| formula | space group | system | method | remark | result |
|---|---|---|---|---|---|
| ReB2 contact on ZnO(10-10) | - | - | ML-r2SCAN with HSE06 band edges | this method failed a lab check | E_c − E_F at the interface -0.2 eV |
| melt-quenched amorphous S78Te22 | - | - | ML-r2SCAN+rVV10 | a learned potential made the glass | energy of formation from the elements 0.1 eV/atom |
| Bi2Te3 monolayer/Zr(0001) interface | - | - | ML-r2SCAN+rVV10 with HSE06 band edges | this method failed a lab check | E_c − E_F at the interface -0.6 eV |
| SrReON2 | P1 | - | ML-r2SCAN meta-GGA | - | estimated E_gap 0.0 eV |
| a-Ag66Ge21As13 | - | - | ML-r2SCAN meta-GGA | a learned potential made the glass | ε(0) 22 |
| Sr5La2Zn5Cu14 | P4/mmm | - | ML-r2SCAN meta-GGA | - | intraband plasma frequency 3.9 eV |
| ReMn2B4 | Immm | - | ML-r2SCAN meta-GGA | - | B_0 269 GPa |
| GaN–amorphous SnO0.44P1.04 interface | - | - | ML-r2SCAN with hybrid band edges | a learned potential made the glass; this method failed a lab check | band offset CBM(Sn1O0.44P1.04) − CBM(GaN) 0.4 eV |
| YCuSe2 | C2/m | Zr-on-Y substitution (Zr(Y)) | ML-HSE06 hybrid DFT | further charges may be stable | (0/1-) charge transition level above the VBM 1.9 eV |
| Mg3SeS2 | Cc | at 300 K | ML-r2SCAN meta-GGA | - | isotopically pure lattice thermal conductivity 14 W/(m K) |
| largely disordered AlHf on amorphous HfSiO4 with 4.5 O/nm² between them | - | - | ML-r2SCAN meta-GGA | a learned potential made the glass; this method failed a lab check | WF_eff 3.8 eV |
| Hg3TeSe2 | C2 | - | an ML model of a calculation of effective masses (r2SCAN on HSE06's structure, without spin-orbit coupling) | - | avg. m_h* 0.6 m0 |